Machine-learning estimates for real and hypothetical materials (not first-principles results):

ML-r2SCAN+U run on low-temperature tetragonal Pr2NiO4 finished: incompressibility K = 148 GPa
ML-r2SCAN run on Ti2V3FeW (space group Pna21) finished: dip reflectance = 52.5 %
ML-r2SCAN run on Ti4Rh3Pd (space group #51) finished: energy of the lowest plasmon mode = 11.0 eV
ML-r2SCAN run on YNiGaAl4 (space group #123) finished: unscreened Drude ħω_p = 5.13 eV